Ag2Mo2O7 (P21/c), (001) surface, from the bulk band edges / ML-HSE06 hybrid DFT / ionization energy: 7.5 eV